Estimates for ideal, clean interfaces

- Ir(111) deposited on SrZn2P2(0001): surrogate r2SCAN+rVV10 (remark: this method failed a lab check: work of separation) ideal work of separation 2.5 J/m^2
- Cu2HgSiTe4(110) deposited on BaCu4S3(021): surrogate r2SCAN+rVV10 ideal work of separation 0.7 J/m^2
- VB(010) deposited on CaSe(100): surrogate r2SCAN+rVV10 (remark: this method failed a lab check: work of separation) ideal work of separation 1.4 J/m^2
- LiTa3O8(110) deposited on rhombohedral CuAlO2(01-12): surrogate r2SCAN+rVV10 ideal work of separation 0.5 J/m^2
- FeAl6(111) deposited on Nb(100): surrogate r2SCAN+rVV10 ideal work of separation 3.8 J/m^2
- Yb(111) deposited on Ag3PS4(010): surrogate r2SCAN+rVV10 (remark: this method failed a lab check: work of separation) ideal work of separation 2.2 J/m^2
- P21/m ZrTe3(001) on Fm-3m Au(100): surrogate r2SCAN+rVV10 ideal work of separation 1.1 J/m^2
- Co2MnGa(110) deposited on Bi2Al4O9(100): surrogate r2SCAN+rVV10 (remark: this method failed a lab check: work of separation) ideal work of separation 0.7 J/m^2
- FePt(100) deposited on MgO(100): surrogate r2SCAN+rVV10 (remark: this method failed a lab check: work of separation) ideal work of separation 1 J/m^2
- Pt2Ge(10-11) deposited on YB2(10-11): surrogate r2SCAN+rVV10 ideal work of separation 3.5 J/m^2
- Pnma Ir2Si(010) on Pnma CaTiO3(001): surrogate r2SCAN+rVV10 (remark: this method failed a lab check: work of separation) ideal work of separation 1.6 J/m^2
- Pt(100) deposited on CaIn2P2(10-12): surrogate r2SCAN+rVV10 (remark: this method failed a lab check: work of separation) ideal work of separation 3.6 J/m^2
- NbSb2(10-1) deposited on LaNi2(100): surrogate r2SCAN+rVV10 ideal work of separation 2.3 J/m^2
- Fm-3m CdO(100) on P-6m2 GaSe(0001): surrogate r2SCAN+rVV10 ideal work of separation 0.5 J/m^2
- P-6m2 NbN(10-12) on I4/mmm Bi2O2Se(103): surrogate r2SCAN+rVV10 (remark: this method failed a lab check: work of separation) ideal work of separation 2.7 J/m^2
- TiRu(110) deposited on hexagonal NbN(10-10): surrogate r2SCAN+rVV10 ideal work of separation 3.8 J/m^2
- Cu(100) deposited on Bi4Se3(0001): surrogate r2SCAN+rVV10 ideal work of separation 1.2 J/m^2
- Fm-3m BaSe(100) on R-3c GaF3(10-14): surrogate r2SCAN+rVV10 ideal work of separation 0.8 J/m^2
- SrMg(110) deposited on NdGa2(10-11): surrogate r2SCAN+rVV10 ideal work of separation 1.6 J/m^2
- WB2(10-12) deposited on TaS2(0001): surrogate r2SCAN+rVV10 ideal work of separation 1.5 J/m^2
- hexagonal MoTe2(0001) deposited on ScVO4(100): surrogate r2SCAN+rVV10 ideal work of separation 0.4 J/m^2
- ZrAl3(001) deposited on Ru4Si3(001): surrogate r2SCAN+rVV10 ideal work of separation 3.7 J/m^2
- Rb2S(110) deposited on AgAlTe2(110): surrogate r2SCAN+rVV10 ideal work of separation 0.6 J/m^2
- Hf2Si(101) deposited on BPO4(100): surrogate r2SCAN+rVV10 (remark: this method failed a lab check: work of separation) ideal work of separation 0.9 J/m^2
- Y5Ge3(10-10) deposited on Mn2Au(103): surrogate r2SCAN+rVV10 ideal work of separation 2.4 J/m^2
- ScGe2(001) deposited on ZnF2(100): surrogate r2SCAN+rVV10 (remark: this method failed a lab check: work of separation) ideal work of separation 1.4 J/m^2
- FeAl6(001) deposited on CaPtO3(010): surrogate r2SCAN+rVV10 (remark: this method failed a lab check: work of separation) ideal work of separation 5.3 J/m^2
- ZrTe(10-11) deposited on NdN(100): surrogate r2SCAN+rVV10 (remark: this method failed a lab check: work of separation) ideal work of separation 1.6 J/m^2
- PdSb2(100) deposited on Na2HgO2(001): surrogate r2SCAN+rVV10 (remark: this method failed a lab check: work of separation) ideal work of separation 0.4 J/m^2
- CaZn2As2(0001) deposited on SrS(100): surrogate r2SCAN+rVV10 ideal work of separation 0.6 J/m^2
- LaSb(100) deposited on α-W(110): surrogate r2SCAN+rVV10 ideal work of separation 2.4 J/m^2
- In(101) deposited on Ca2Si(001): surrogate r2SCAN+rVV10 (remark: this method failed a lab check: work of separation) ideal work of separation 1.3 J/m^2